# Output of a DFT surrogate for known or invented materials

* BiGaO3/LaGaxSc1−xO3 (x = 0.25) on a (001) SrTiO3 substrate: an ML model of a dielectric-dependent hybrid with spin–orbit coupling (remark: this method failed a lab check) hole barrier from the first layer into the second 0.96 eV
* YAlO3 (Pnma), Al and Y on each other's sites, charge: 0: ML-r2SCAN energy to exchange two nearby atoms 4.87 eV